## ScAg2Ga(111) [Fm-3m, No. 225]
ML-r2SCAN+rVV10 results
surface energy σ: 1.50 J/m²